These calculated values have been blurred a little, so none is exact

Crystal & Space group & System & Theory & Remark & Result \\
\hline
beta-Ga2O3 & C2/m & Al on Ga's site next to a vacancy of Ga & approximate HSE06 hybrid DFT & the host may rearrange around Al_Ga–v_Ga(-2); Al_Ga–v_Ga can rearrange into a lower defect & transition level ε(-2/-1) measured down from the CBM 2.26 eV \\
monoclinic hafnia & P2$_{1}$/c, #14 & barium–nitrogen complex (Ba$_\text{Hf}$–N$_\text{O}$) & approximate HSE06 hybrid DFT & - & transition level ε(-3/-1) measured down from the CBM 2.55 eV \\
zinc-blende ZnSe & F-43m, #216 & selenium vacancy defect (Vac$_\text{Se}$) & approximate HSE06 hybrid DFT & at or just beyond a band edge in HSE06 & transition level ε(-2/0) measured down from the CBM 0.15 eV \\
alpha-Al2O3 & R-3c & Ca on Al's site & approximate HSE06 hybrid DFT & - & transition level ε(+1/+2) measured down from the CBM 7.81 eV \\